Estimates, from a fitted model

# ML-estimated lattice constant c [Å]; ML-estimated fusion temperature [kelvin]; ML-estimated Debye temperature [kelvin]; ML-estimated mean atomic volume [Å³]; ML-estimated formation enthalpy [eV/atom]
tetragonal Ge<sub>2</sub>O<sub>7</sub>S<sub>3</sub>Sm<sub>4</sub> (I4<sub>1</sub>/amd, No. 141) 9.8 1900 370 15.82 -2.85
tetragonal BaMo<sub>0.8</sub>W<sub>0.2</sub>O<sub>4</sub> (I4<sub>1</sub>/a, No. 88) 13.8 1700 290 16.53 -2.69
hexagonal CCoFO<sub>3</sub>Sr (P-6m2, No. 187) 8.3 1300 390 12.57 -2.31
hexagonal Gd<sub>3</sub>Mo<sub>5</sub> (P-62m, No. 189) 6.1 1700 250 20.4 0.02
hexagonal Co<sub>2</sub>O<sub>11</sub>Ru<sub>4</sub>Zn (P6<sub>3</sub>/mmc, No. 194) 12.5 1500 430 10.55 -1.25
rhombohedral ClFeO<sub>3</sub> (R3m, No. 160) 13.2 590 310 14.00 -0.59
hexagonal InSmTl (P-62m, No. 189) 5.2 1300 180 26.4 -0.53
CsCrF3 (I4/mcm) 9.4 1100 260 17.36 -2.91
hexagonal CsSe<sub>2</sub>Tm (P6<sub>3</sub>/mmc, No. 194) 21.7 1700 200 31.3 -1.97
K0.52Cd0.98Ga0.014Si1.48 (P4/nmm) 9.1 890 280 23.4 -0.06
tetragonal AsErO<sub>4</sub> (I4<sub>1</sub>/acd, No. 142) 7.9 1900 440 12.80 -2.71
CeSnPd5 (P63/mmc) 10.2 1500 260 17.57 -0.73
LaCu0.97Ge0.5Sb1.5 (P4/nmm) 10.7 1400 270 23.8 -0.72
hexagonal Ir<sub>2</sub>Na<sub>2</sub>O<sub>7</sub>Sr<sub>2</sub> (P6<sub>1</sub>22, No. 178) 8.9 1500 340 13.43 -1.87
trigonal Sr<sub>0.08</sub>Ca<sub>0.92</sub>Mn<sub>2</sub>P<sub>2</sub> (P-3m1, No. 164) 7.4 1700 360 19.32 -0.92
V2GeTa (P63/mmc) 7.5 2100 380 14.73 -0.35